Surrogate-model predictions

## SiC (space group F-43m), Fe migration by the vacancy mechanism, 3C, on Si's site, paired with a vacancy of Si, charge -2
ML-r²SCAN results
migration barrier: 4.05 eV

## ZrSiO4 (space group I41/amd), Re on Si's site next to Ta on Si's site
ML-predicted HSE06 results
remark: shallow levels aren't counted
(2+/1+) charge transition level above the VBM: 3.9 eV

## ferroelectric orthorhombic hafnia, molybdenum replacing hafnium paired with potassium replacing hafnium
ML-estimated HSE06 results
E_b (positive means attraction) for neutral defects: 4.22 eV

## alpha-gallium(III) nitride, chlorine replacing nitrogen paired with aluminum replacing gallium
estimated HSE06 results
remark: shallow levels aren't counted
(2+/0) charge transition level above the VBM: 2.97 eV

## rutile SnO2 (space group P42/mnm), Ge on Sn's site next to Sb on Sn's site
surrogate HSE06 results
remark: shallow levels aren't counted
(2+/1+) charge transition level above the VBM: 0 eV

## rutile (titania), oxygen-site vacancy paired with strontium replacing titanium
ML-predicted HSE06 results
E_b (positive means attraction) for neutral defects: 5.48 eV

## monoclinic zirconium dioxide, nickel in an interstitial position paired with lanthanum replacing zirconium
ML-estimated HSE06 results
E_b (positive means attraction) for La_Zr¹⁻ + Ni_i⁰ → (La_Zr-Ni_i)¹⁻: 0.34 eV

## zinc-blende GaAs (space group F-43m), B on Ga's site next to Be on Ga's site
ML-predicted HSE06 results
E_b (positive means attraction) for B_Ga⁰ + Be_Ga¹⁻ → (B_Ga-Be_Ga)¹⁻: -0.07 eV

## Si (silicon) (space group #227), diffusion of silicon-site tin via silicon vacancies, diamond-cubic, 2- charge state
estimated r²SCAN results
migration barrier: 1.56 eV

## ordered Hf0.5Zr0.5O2 (space group #7), sodium in an interstitial position paired with bromine replacing oxygen, modeled as an ordered alloy
ML-HSE06 results
E_b (positive means attraction) for neutral defects: 0.88 eV

## BN (boron nitride) (space group #194), Cu_i migration, hexagonal, 2+ charge state
ML-HSE06 results
migration barrier: 0.27 eV

## wurtzite aluminum nitride, cobalt in an interstitial position paired with gallium replacing aluminum
ML-estimated HSE06 results
E_b (positive means attraction) for Ga_Al⁰ + Co_i¹⁻ → (Ga_Al-Co_i)¹⁻: 0.37 eV

## InGaZnO4 (IGZO) (space group #10), gallium-site vacancy paired with scandium replacing gallium, modeled as an ordered alloy
ML-HSE06 results
E_b (positive means attraction) for neutral defects: 0.22 eV

## hafnon (hafnium orthosilicate), potassium replacing silicon paired with aluminum replacing silicon
ML-HSE06 results
remark: shallow levels aren't counted
(1+/0) charge transition level above the VBM: 0.89 eV

## Si2N2O (disilicon dinitride oxide) (space group #36), hydrogen in an interstitial position paired with a silicon-site vacancy
ML-estimated HSE06 results
E_b (positive means attraction) for neutral defects: 4.95 eV

## BeO (beryllia) (space group #186), diffusion of oxygen-site chlorine via oxygen vacancies, wurtzite, 1- charge state
ML-r²SCAN results
migration barrier: 5.59 eV